the Ga (010)–single-layer MoSSe (Se side down) interface was studied in ML-r2SCAN+rVV10, where its unrelaxed work of separation W_sep equals 0.38 J/m². the Rh (100)–single-layer MoSe2 interface was studied in ML-r2SCAN+rVV10, where its unrelaxed work of separation W_sep equals 1.55 J/m². the Zn (10-10)–single-layer GaS interface was studied in ML-r2SCAN+rVV10, where its unrelaxed work of separation W_sep equals 0.31 J/m². Within ML-r2SCAN+rVV10, the Fe (110)–single-layer antimonene interface is found to have an unrelaxed work of separation W_sep of 1.65 J/m². the Al (110)–single-layer SnO interface was studied in ML-r2SCAN+rVV10, where its unrelaxed work of separation W_sep equals 0.63 J/m². Within ML-r2SCAN+rVV10, the IrTe2–single-layer phosphorene interface is found to have an unrelaxed work of separation W_sep of 0.33 J/m². Within ML-r2SCAN+rVV10, the Td-MoTe2–single-layer MoSSe (S side down) interface is found to have an unrelaxed work of separation W_sep of 0.28 J/m². Within ML-r2SCAN+rVV10, the Sb (01-12)–single-layer ZrSe2 interface is found to have an unrelaxed work of separation W_sep of 0.36 J/m². the Re (10-10)–single-layer GaTe interface was studied in ML-r2SCAN+rVV10, where its unrelaxed work of separation W_sep equals 1.98 J/m². the TiN (100)–single-layer WSi2N4 interface was studied in ML-r2SCAN+rVV10, where its unrelaxed work of separation W_sep equals 0.46 J/m². Within ML-r2SCAN+rVV10, monolayer Bi2Se3 on Mo(110) is found to have an unrelaxed work of separation W_sep of 4.78 J/m². the Sn (101)–single-layer MoTe2 interface was studied in ML-r2SCAN+rVV10, where its unrelaxed work of separation W_sep equals 0.40 J/m². the RuO2 (110)–single-layer BiOCl interface was studied in ML-r2SCAN+rVV10, where its unrelaxed work of separation W_sep equals 0.43 J/m². the Ta (111)–single-layer Sb2Te3 interface was studied in ML-r2SCAN+rVV10, where its unrelaxed work of separation W_sep equals 4.90 J/m². monolayer InSe on TaC(100) was studied in ML-r2SCAN+rVV10, where its unrelaxed work of separation W_sep equals 0.57 J/m². the TaC (100)–single-layer MoSe2 interface was studied in ML-r2SCAN+rVV10, where its unrelaxed work of separation W_sep equals 0.72 J/m².